InCr on amorphous ZrO2 was studied in ML-DFT-r2SCAN (remark: a learned potential made the glass; this method failed a lab check), where its EWF equals 4.01 eV. amorphous Mg54Ta16B14Sb16 was studied in ML-DFT-r2SCAN (remark: a learned potential made the glass), where its dens. equals 4.94 g cm⁻³. Within ML-DFT-HSE06, a-S-Se-Si-Ge (18 at.% Se, 11 at.% Si and 9 at.% Ge, balance S) (remark: a learned potential made the glass) is found to have an estimated bandgap energy with band tails omitted of 3.00 eV. CaTi6O13 (space group P-1) was studied in ML-DFT-r2SCAN, where its static dielectric constant κ equals 47.1. AlxGa1−xAs (x = 0.625)/ZnxMg1−xS (x = 0.125), strained to Si0.5Ge0.5 (001) was studied in ML-HSE06 + SOC (remark: this method failed a lab check), where its VBM of Al0.625Ga0.375As relative to Zn0.125Mg0.875S equals 2.28 eV. Within ML-r2SCAN+rVV10, Li2HgCl4 (space group P-42m) is found to have a valence-band hole effective mass of 2.26 m0. Within ML-DFT-r2SCAN, Ag3Mo on amorphous Al2O3 with 2 O/nm² between them (remark: a learned potential made the glass; this method failed a lab check) is found to have an EWF of 4.71 eV. Within ML-DFT-r2SCAN, CaCuRhAs2 (space group No. 119) is found to have a free-carrier plasma frequency of 4.20 eV. TiSi2(021) [Cmcm] on tetragonal LaSF(001) was studied in ML-r2SCAN+rVV10 with HSE06 band edges (remark: this method failed a lab check), where its ΦBn equals -0.14 eV. Zn2Re(110) surface (space group No. 139) was studied in ML-DFT-r2SCAN, where its E_vac − EF equals 4.58 eV. Within ML-r2SCAN+rVV10, Ag5HgCl12(010) surface (space group No. 2) is found to have an ionization potential of 7.27 eV. Within ML-r2SCAN with HSE06 band edges, TaRh3 on 6H-SiC(0001) (remark: this method failed a lab check) is found to have a ΦBn of 1.50 eV.